# Output of a DFT surrogate for possibly hypothetical materials (not first-principles results)

## rhombohedral In8Se9 [R-3m, #166]
ML-r²SCAN+rVV10 results
remark: without LO-TO splitting
ω_max(Γ): 193 cm^-1

## Pt7Cu/GaP(100) interface
ML-r²SCAN with HSE06 band edges results
remark: this method failed a lab check
barrier height Φ_Bn: 1.27 eV

## cubic BrGeILi6O4 [F-43m, #216], 300 K
ML-r²SCAN+U results
phonon thermal conductivity of the isotopically pure crystal: 3.4 W/mK

## BaMg8Zn8Hg3Te20 [C2], temperature: 300
ML-r²SCAN results
mean κ_lat at 300 K with no phonon–isotope scattering (r2SCAN phonon BTE): 1.19 W/mK